Estimated by a model fitted to DFT

{"formula": "F-43m GaP(110) on P42/mnm MnF2(100)", "xc": "ML-estimated r²SCAN+rVV10", "work of separation [J/m²]": 0.5}
{"formula": "F-43m ZnS(110) on Fm-3m K2Se(110)", "xc": "ML-estimated r²SCAN+rVV10", "work of separation [J/m²]": 0.7}
{"formula": "RbSmO2(10-14) with an In(110) overlayer", "xc": "ML-estimated r²SCAN+rVV10", "remark": "this method failed a lab check: work of separation", "work of separation [J/m²]": 0.6}
{"formula": "MgO(100) with an AlGaAs2(100) [zincblende (110)] overlayer", "xc": "ML-estimated r²SCAN+rVV10", "work of separation [J/m²]": 0.5}
{"formula": "P63/mmc Co(0001) on Fm-3m Cu(100)", "xc": "ML-estimated r²SCAN+rVV10", "work of separation [J/m²]": 3.6}
{"formula": "CoGa3(001) with a Cu2SnTe3(010) overlayer", "xc": "ML-estimated r²SCAN+rVV10", "work of separation [J/m²]": 1.5}
{"formula": "Mg2Sn(111) with an orthorhombic SrZrO3(010) overlayer", "xc": "ML-estimated r²SCAN+rVV10", "work of separation [J/m²]": 1.2}
{"formula": "PdCu3(100) with a TmTl(111) overlayer", "xc": "ML-estimated r²SCAN+rVV10", "work of separation [J/m²]": 2.8}
{"formula": "SrMg2N2(0001) with a Sr2NBr(10-14) overlayer", "xc": "ML-estimated r²SCAN+rVV10", "work of separation [J/m²]": 0.6}
{"formula": "HfSiS(001) with an YSi(111) overlayer", "xc": "ML-estimated r²SCAN+rVV10", "work of separation [J/m²]": 1}
{"formula": "YSe(100) with a Ca(111) overlayer", "xc": "ML-estimated r²SCAN+rVV10", "work of separation [J/m²]": 0.8}
{"formula": "BaAl2O4(0001) with a PdSb2(111) overlayer", "xc": "ML-estimated r²SCAN+rVV10", "remark": "this method failed a lab check: work of separation", "work of separation [J/m²]": 0.9}